Machine-learning estimates, not calculations

At the ML-HSE06 level, La on the Ga sublattice adjacent to Cu substituting for Ga in beta-Ga2O3 (C2/m) shows a binding energy, neutral complex from neutral partners of 0.34 eV.
At the ML-HSE06 level, the nearest-neighbour configuration of the K interstitial and one Ca atom in place of a host Zr atom in monoclinic ZrO2 shows a charge-neutral pair binding energy of 4.02 eV.